# Output of a DFT surrogate (not first-principles results)

We ran ML-r2SCAN on Ca2In2Pd [Pnma] and found that its plasma energy is 3.18 eV.